K2Pb2S3 (I2_13, no. 199), (110) facet, from the bulk band edges / ML-r²SCAN+rVV10 / valence band maximum below the vacuum level 4.12 eV
silica (P2_1/c, no. 14), (001) facet / ML-DFT (r2SCAN) / surface energy σ 1.64 J/m^2
Li13Th2Zn4PoN9 (P2_1, no. 4) / ML-r²SCAN+rVV10 / effective hole mass 1.13 m0
ordered Ti0.5Zr0.5O2 (Cmmm, no. 65), interchange of one Ti atom and one Zr atom, charge: 0 / ML-DFT (r2SCAN) / defect formation energy E_form of a closely spaced antisite pair -0.14 eV
silicon yttrium sodium oxide glass (Si0.69Y0.22Na0.09O1.755) / ML-r²SCAN+rVV10 (remark: a learned potential made the glass) / formation energy -3.14 eV atom⁻¹
Sr2Nb3Al3Mo5 (R-3m, no. 166) / ML-DFT (r2SCAN) / elastic shear modulus 45.2 GPa
AlPa3N6 (Cmc2_1, no. 36) / ML-r²SCANh (remark: without LO-TO splitting) / highest-frequency Γ mode without LO–TO splitting 777 1/cm
hafnium lead aluminum oxide glass (Hf0.59Pb0.34Al0.07O1.625) / ML-r²SCAN with HSE06's shift (remark: a learned potential made the glass; this method failed a lab check) / predicted Tauc gap 3.57 eV
α-FeSi2 contact on AlN(000-1) / ML-r²SCAN with HSE06 band edges (remark: this method failed a lab check) / n-type SBH 1.00 eV
Ta(110) bonded to MoN-terminated MoN(11−20) / ML-r²SCAN+rVV10 (remark: this method failed a lab check) / work of separation 4.83 J/m^2
β-Ga1.75La0.25O3/β-Ga2O3 heterojunction, pseudomorphic on β-Al1.25Ga0.75O3(−201) / an ML model of a dielectric-dependent hybrid+SOC (remark: this method failed a lab check) / CBO (β-Ga2O3 relative to β-La0.25Ga1.75O3) -0.20 eV
HfPd3 on BeTe(110) / ML-DFT (r2SCAN) / interface energy per unit area 1.21 J/m^2